Properties predicted by machine learning for known or invented materials:

intermetallic Hf6PdAu in Pm-3 | ML-r2SCAN meta-GGA | absorptive part of the interband relative permittivity at 1 eV 40.0
K2Ag2RuAu4Cl6 in Pbca | ML-r2SCAN+SOC | SOC-induced valence-band spin splitting 0.00 meV
lanthanum copper manganese selenide LaCuMnSe3 in P21/m | ML-r2SCAN meta-GGA | vibrational zero-point energy 23.0 meV atom⁻¹
CaFGe4InPt3 in R3 | ML-r2SCAN meta-GGA | ρ 9.4 g/cm³